Provenance: each value below was estimated by a machine-learned model emulating the named method, and none was calculated or measured. Some random noise has been added.

The entry for a defect pair in germanium with H at a site normally held by Ge next to the O_i defect records the estimated HSE06 binding energy (neutral pair relative to its separate neutral parts, positive if bound) as 1.3 eV.
The estimated HSE06 number for the neutral-pair binding energy of the 1NN complex of Pt at an interstitial site with Cu on the Si sublattice in SiGe, ordered as zinc blende (the real alloy is random) is 1.6 eV.
For the relaxed work of separation for an interface holding 0.40 ML of S between Fe(110) and BaO-ended BaTiO3(001) (cubic perovskite structure) (remark: this method failed a lab check: a work of adhesion's change between two substrates), the estimated r2SCAN+rVV10 value is 0.4 J/m2.
Estimated HSE06 puts the pair stabilization energy (energy saved by combining two neutral defects into a neutral complex) for one Re atom in place of a host In atom with an empty Zn lattice site as its nearest neighbour in crystalline InGaZnO4, with Ga and Zn ordered in rows at 2.3 eV.
The estimated r2SCAN+rVV10 value of the relaxed work of adhesion for an overlayer of Pb(111) on V-ended V2AlC(0001) (211 MAX structure) with 3.2e14 atoms/cm² of S at the buried interface (remark: this method has passed no lab check, and failed one on pairs that react) is 1.31 J/m².
In the case of the Ba-on-Ge substitution immediately neighbouring the Cl interstitial in Ge (Fd-3m) (remark: all defects neutral), the binding energy from estimated HSE06 is 1.7 eV.
Estimated HSE06 predicts the neutral-state binding energy for bulk hexagonal BN with the Sn-on-B substitution sitting right next to one Cl atom in an interstitial position to be 3.5 eV.
In this work, the binding energy (neutral pair relative to its separate neutral parts, positive if bound) for GaP with Mn at an interstitial site sitting right next to Hf occupying one Ga site at the estimated HSE06 level is 1.17 eV.
Within the estimated r2SCAN+rVV10 approximation, the relaxed separation energy per unit area for a layer of Tl(0001) on a substrate of delafossite-type PtCoO2(11-20) with S at 12.7 atoms per nm² sandwiched between them (remark: this method has passed no lab check, and failed one on pairs that react) takes the value 0.9 J/m².
The pair dissociation energy (energy needed to split the neutral pair into isolated neutral defects) that estimated HSE06 assigns to a single W interstitial and an interstitial Nb atom side by side in polar orthorhombic HfO2 is 1.20 eV.
In estimated r2SCAN, the work of separation after relaxation associated with the TiN(001)/La-ended La2SiO5(010) (X1 oxyorthosilicate structure) interface after the addition of an amount of Al equivalent to 1/3 ML (remark: not checked against measurements) is about 0.7 J/m².
Estimated HSE06 pairing energy (isolated neutral defects minus neutral pair, positive if bound) for SiGe, ordered as zinc blende (the real alloy is random) with the Ta-on-Ge substitution sitting right next to the Co_Ge substitutional defect: about 1.92 eV.
For reference, the estimated HSE06 pair dissociation energy (energy needed to split the neutral pair into isolated neutral defects) for Be on the Ga sublattice immediately neighbouring one B atom in an interstitial position in GaN (P63mc) is 4.6 eV.
Method: estimated HSE06; property: neutral-pair binding energy (positive when the pair is more stable than its separate neutral parts); structure: Ge with one Fe atom in place of a host Ge atom sitting right next to one Sn atom in place of a host Ge atom; value: 0.0 eV.
Note that the estimated HSE06 neutral complex binding energy for a vacancy and substitutional Cd side by side in silicon is about 2.42 eV.
With estimated HSE06, the defect binding energy (pair and separate parts all uncharged, positive means bound) for the nearest-neighbour configuration of a single Al interstitial and substitutional Ge in Si is about 0.4 eV.
For Pd at an interstitial site and the H_O substitutional defect side by side in Ga2O3 (C2/m), the estimated HSE06 pair binding strength (energy by which the neutral pair lies below its separate neutral constituents) is 3.4 eV.
The estimated HSE06 prediction for the binding energy (energy released when two neutral defects form a neutral pair) of a pair of adjacent defects in zinc-blende AlAs comprising N at a site normally held by As and substitutional S on the As site is 0.5 eV.
